{"formula": "NpS10Th4", "sg": "I4/m", "xc": "ML-r²SCAN", "electronic permittivity": 7.4}
{"formula": "Al4MgO7", "sg": "Pmn21", "xc": "ML-r²SCAN", "electronic permittivity": 2.4}